Values estimated by a neural network for materials that may not exist

We ran ML-r2SCAN on CdAg3SbS3Cl2 (Pnma, No. 62) and found that its hole density of states mass is 3.28 m_e. When SrNbF7 (Cmc2_1, No. 36) is calculated with ML-r²SCAN+rVV10, the hole density of states mass is 11.8 m_e. When C12H14N2O2Se2 (P-1, No. 2) is calculated with ML-r²SCAN+rVV10, the hole density of states mass is 6.3 m_e. When Ra3Ta2VO9 (P-3m1) is calculated with ML-r²SCAN+U, the hole density of states mass is 7.6 m_e. When BaGeV2S8 (P-3, No. 147) is calculated with ML-r2SCAN, the hole density of states mass is 3.13 m_e. We ran ML-r²SCAN+rVV10 on Si13H15SbO2 (P-1, No. 2) and found that its hole density of states mass is 3.62 m_e. We ran ML-r²SCAN+rVV10 on Mo3TeH4Cl3 (P3m1, No. 156) and found that its hole density of states mass is 6.4 m_e. We ran ML-r²SCAN+rVV10 on Cs2BePt2S4 (Fmmm) and found that its hole density of states mass is 2.77 m_e. When Li3NpV2O6 (C2/m, No. 12) is calculated with ML-r2SCAN, the hole density of states mass is 9.6 m_e. When Ba4ZnCu2F18 (R-3m, No. 166) is calculated with ML-r2SCAN, the hole density of states mass is 10.8 m_e. We ran ML-r²SCAN+U on CdFe6Se2F26 (C2/m, No. 12) and found that its hole density of states mass is 8.9 m_e. When Li4Mg2SiSnTe8 (I-42m, No. 121) is calculated with ML-r²SCAN+rVV10, the hole density of states mass is 1.55 m_e.